* tetragonal Ag2Ru (P4/mmm, no. 123): ML-DFT-r2SCAN interband part of Im ε(ω) at a photon energy of 0.75 eV 64